Note: every value here is a machine-learned estimate of the named method's result; none was calculated or measured. Some random noise has been added.

If you need the dopant segregation energy for Zn at an interstitial site at the Ti5Si3/SiGe(001) interface (remark: an idealized interface), ML-r2SCAN gives -1.98 eV.
ML-r2SCAN | YVO4(100) (zircon structure) covered first with a sheet density of 4.5e14 Cl atoms per cm² and then with Au(111) (remark: not checked against measurements) | relaxed work of separation (impurity left on the energetically preferred surface) | 0.10 J/m²
The short answer is that the ML-HSE06 incremental interstitial binding energy for a complex of one vacancy and one Ga on adjoining lattice sites in Ge with an extra B atom between lattice sites attached (remark: all defects neutral) is about 6.1 eV.
The ML-r2SCAN prediction for the interface segregation energy of Se on the Si sublattice where Rh2Sn (relaxed from COD 1522864) meets Si(111) (remark: an idealized interface) is -1.30 eV.
Entry for one Cl atom in place of a host O atom paired with As at a site normally held by O at nearest-neighbour distance in bixbyite Sc2O3: ML-HSE06 pair stabilization energy (energy saved by combining two neutral defects into a neutral complex) = 2.5 eV.
When substitutional N on the Si site at the interface of Si(001) with an overlayer of Zn (remark: an idealized interface) is treated with ML-r2SCAN, the minimum segregation energy (interface minus semiconductor interior, at the most favourable site) is -2.10 eV.
